Crystal & Space group & Functional & Estimated E_gap [eV] \\
\hline
Cs3La3YAsS10 & R-3, no. 148 & ML-HSE06 & 1.59 \\
Ni2AgIn & Pc, no. 7 & ML-HSE06 & 0.00 \\
TlGeSe3 & P1, no. 1 & ML-HSE06 & 1.83 \\
Be2GaGe2N5 & C2221, no. 20 & ML-G0W0 with spin-orbit coupling & 4.70 \\
Sn3TeSe2 & Pnma, no. 62 & ML-HSE06 & 0.77 \\
MgIn2SiN4 & I-4, no. 82 & an ML model of an optimally tuned hybrid with spin-orbit coupling & 2.81 \\
Hf2AtW6Br4Cl23 & Cmm2, no. 35 & ML-HSE06 & 1.79 \\
NaAlBi2O5 & P1 & ML-HSE06 & 3.43 \\
Zn3CoSe4 & P-43m, no. 215 & ML-HSE06 & 2.65 \\
Cr8Te9Se3 & R-3, no. 148 & ML-GW (G0W0@r2SCAN) & 0.28 \\
Ag2ZnCoS3 & P63/mmc, no. 194 & ML-HSE06 & 1.39 \\
K5Br4Cl & I4/m, no. 87 & ML-HSE06 & 5.82 \\